# Learned estimates of DFT results

[ML-r2SCAN+rVV10] tetragonal NiMnSe₂ (nickel manganese selenide) (space group P4/mmm, #123): reflectance (633 nm) = 45 %
[ML-r²SCAN] Ru2CuZn4 (space group I4/mmm): reflectance (633 nm) = 54 %
[ML-r²SCAN] tetragonal Ti₅VNi₄ intermetallic (space group P4/mmm, #123): reflectance (633 nm) = 48 %
[ML-r²SCAN] orthorhombic YVGe (yttrium vanadium germanide) (space group Pnma, #62): reflectance (633 nm) = 47 %
[ML-r²SCAN] cubic ordered Ca₀.₅Sr₀.₅Pd₆ (space group Fm-3m, #225): reflectance (633 nm) = 61 %
[ML-r²SCAN] rhombohedral Ca₂Mg₇AgPd₂Au (space group R-3m, #166): reflectance (633 nm) = 81 %
[ML-r²SCAN] orthorhombic Sr₂CoGe₃ (strontium cobalt germanide) (space group Pmm2, #25): reflectance (633 nm) = 42 %
[ML-r²SCAN] monoclinic Pd₅Ga intermetallic (space group C2/m, #12): reflectance (633 nm) = 66 %
[ML-r²SCAN] orthorhombic Co₅AgSn₄ intermetallic (space group Pmmm, #47): reflectance (633 nm) = 51 %
[ML-r²SCAN] tetragonal ScIr₂Sn₂ intermetallic (space group I4/mmm, #139): reflectance (633 nm) = 49 %
[ML-r²SCAN] tetragonal BaRh₂SnSb (barium rhodium tin antimonide) (space group P4/nmm, #129): reflectance (633 nm) = 53 %
[ML-r²SCAN] trigonal Pd₄Cu₃Al₂ intermetallic (space group P-3m1, #164): reflectance (633 nm) = 68 %
[ML-r²SCAN] Pt2MgZn7 (space group P3m1): reflectance (633 nm) = 78 %
[ML-r²SCAN] tetragonal YFe₁₁Al intermetallic (space group P4/nmm, #129): reflectance (633 nm) = 57 %
[ML-r²SCAN] tetragonal Pt₂IAl (space group P-4m2, #115): reflectance (633 nm) = 47 %
[ML-r²SCAN] monoclinic Ta₃Mo₃C (tantalum molybdenum carbide) (space group P2₁/m, #11): reflectance (633 nm) = 57 %